# Learned estimates of DFT results for known or invented materials (not first-principles results)

With ML-r²SCAN, we obtain for TaVAl (space group Pnma) an estimated band gap of 0.00 eV.
With ML-r²SCAN+rVV10, we obtain for Cs4Zr2Ag4Se7S (space group C222) a hole eff. mass of 1.08 m0.
With ML-HSE, we obtain for Zn2P2N6 (space group #2) an estimated band gap of 4.38 eV.
Calculations on an AlGaN (Al fraction 0.0625)/In0.125Al0.3125Ga0.5625N heterostructure on GaN(0001) with ML-HSE06 + spin-orbit coupling (remark: this method failed a lab check) yield a valence band lineup (Al0.0625Ga0.9375N measured from In0.125Al0.3125Ga0.5625N) of 0.00 eV.